Estimates, from a fitted model

Columns: ML-estimated refractive index; ML-estimated bulk modulus [GPa]; ML-estimated polycrystalline Young's modulus [GPa]; ML-estimated Debye temperature Θ_D [K]
Li₅Al₃F₁₄ = 1.37 59 93 560
Ca₃ClH₅ (P2₁/c) = 1.92 46 74 490
BaLi₃B₅O₁₀ = 1.63 47 76 460
NClO₃ = 1.63 10 14.6 190
NaBi(GeO₃)₂ (C2/c) = 1.92 65 87 340
Ca(BrO₃)₂ = 1.70 30 44.0 280
K3FeGe6N6 = 2.53 72 102 390
CsMoWClO₅ = 1.93 38 57 230